Machine-learning estimates, not calculations

wurtzite AlN (P63mc), Ga on Al's site next to P on N's site by estimated HSE06 (remark: shallow levels aren't counted) => transition level above valence band (+2/+1) 0.59 eV
monoclinic HfO2 (P21/c), vacant O site with the As_Hf substitutional defect as its nearest neighbour by ML-HSE06 (remark: shallow levels aren't counted) => ε(+3/+1) referenced to the valence band edge 2.54 eV